- a-SiO₂/(Mo,Ta)Ox/a-HfO₂ (Mo:Ta = 75:25 in the interlayer): ML-r2SCAN (remark: a learned potential made the glass; this method failed a lab check; the HfO2 is largely crystalline) shift in threshold voltage -0.265 V
- YScRh2 [P4/mmm]: ML-r2SCAN formation energy -0.94 eV per atom
- Ga₉PdTa₃Zn₇ [Fm3̄m]: ML-r2SCAN formation energy -0.13 eV per atom
- non-crystalline Zr₀.₆₆Fe₀.₃₄: ML-r2SCAN (remark: a learned potential made the glass) mass density 6.88 g/cm³
- iridium(V) fluoride(1 0 0) surface [C2/c], from the bulk band edges: ML-HSE06 ionisation energy 9.96 eV
- AgAuGa2S4 [I-4]: ML-r2SCAN ion-clamped dielectric constant (r²SCAN) 7.42
- CsKGa2O4 [Pbca]: ML-r²SCAN and r²SCAN+rVV10 ε(0) 9.7
- LuIn2NpO8 [Cmmm]: ML-HSE06 predicted band gap 2.41 eV
- SmLiS2 [P43212]: ML-r2SCAN effective mass of holes 1.16 m_e
- Li5Zn3Cu2O5 [Fdd2], Zn on Li's site: ML-r²SCAN with HSE06 band edges (remark: further charges may be stable) (+/0) donor level above the valence band 1.18 eV
- Pd₃Rb₂Se₄(0 0 1) surface [Fddd], from the bulk band edges: ML-r²SCAN+rVV10 ionisation energy 3.78 eV
- MnRu₄Zn₃ [P4/mmm]: ML-r2SCAN formation energy 0.00 eV per atom
- La3MgC [Pm-3m]: ML-r2SCAN bulk elastic modulus 47.3 GPa
- AuMoNb₄ [P6̄m2]: ML-r2SCAN shear elastic modulus 65 GPa
- Cr₃Si contact to 4H-SiC(0001̄): ML-r²SCAN with HSE06 band edges (remark: this method failed a lab check) Schottky barrier height for electrons 1.34 eV
- tungsten strontium oxynitride glass (Sr/(W+Sr) = 0.43, N/(N+O) = 0.08): ML-r2SCAN (remark: a learned potential made the glass) low-frequency dielectric constant 10.6
- CaMgN₁₀Nb₄Sc₂ [P2/m]: an ML model of an optimally tuned hybrid with spin-orbit coupling predicted band gap 1.24 eV
- Fe₃HfNi₁₃Pd₂Zn [Cmm2]: ML-r2SCAN formation energy -0.16 eV per atom
- Ru(0001)/Sb₂Te₃ monolayer junction: ML-r²SCAN+rVV10 with HSE06 band edges (remark: this method failed a lab check) Schottky barrier height for electrons -0.26 eV
- film of cubic Ag(111) on orthorhombic Sr₂Ta₂O₇(010): ML-r²SCAN+rVV10 with HSE06 band edges (remark: this method failed a lab check) Schottky barrier height for electrons 0.53 eV
- CeMoN₂ [R3̄m]: ML-r2SCAN bulk elastic modulus 228 GPa
- C14 Laves phase CaCd₂: ML-r2SCAN resistivity ρ at 300 K 19.5 uOhm cm
- P63/mmc MoSe2(0001) on R-3m MgAl2Se4(0001), fit 2: ML-r²SCAN+rVV10 with HSE06 band edges barrier height for holes going from MoSe₂ to MgAl₂Se₄ 0.03 eV
- TlO(OH) [P21/c]: ML-r2SCAN ion-clamped dielectric constant (r²SCAN) 5.67